Surrogate-model predictions

Within ML-predicted r²SCAN+rVV10, AlF$_{3}$(10-14)/In$_{2}$Ge$_{2}$O$_{7}$(010) is found to have a work of separation of 1.3 J/m².
TmTl(100)/AgI(110) was studied in ML-predicted r²SCAN+rVV10 (remark: this method failed a lab check: work of separation), where its work of separation equals 1.8 J/m².
Within ML-predicted r²SCAN+rVV10, Ti(0001)/TiN(100) is found to have a work of separation of 3.4 J/m².
Within ML-predicted r²SCAN+rVV10, Cmcm HfSi2(010) on P4/mbm Nb3B2(100) is found to have a work of separation of 4.2 J/m².
Pd(100)/ZnGeP$_{2}$(100) was studied in ML-predicted r²SCAN+rVV10 (remark: this method failed a lab check: work of separation), where its work of separation equals 3.1 J/m².
Sc$_{5}$Si$_{3}$(0001)/Rb$_{2}$Se$_{3}$(110) was studied in ML-predicted r²SCAN+rVV10 (remark: this method failed a lab check: work of separation), where its work of separation equals 2.9 J/m².
Hf$_{2}$Si(101)/NbP(001) was studied in ML-predicted r²SCAN+rVV10, where its work of separation equals 4.3 J/m².
Within ML-predicted r²SCAN+rVV10, P42/mnm MgF2(100) on I-42d CdSnAs2(101) is found to have a work of separation of 0.3 J/m².
Within ML-predicted r²SCAN+rVV10, LiGa(111)/Hf(0001) is found to have a work of separation of 2.1 J/m².
CuAu(001)/CoAsS(010) was studied in ML-predicted r²SCAN+rVV10 (remark: this method failed a lab check: work of separation), where its work of separation equals 2.1 J/m².
InF$_{3}$(0001)/SiO$_{2}$(101) [P4$_{1}$2$_{1}$2] was studied in ML-predicted r²SCAN+rVV10, where its work of separation equals 2 J/m².
Within ML-predicted r²SCAN+rVV10, Cmc21 Si2N2O(110) on Pca21 HfO2(100) is found to have a work of separation of 2.8 J/m².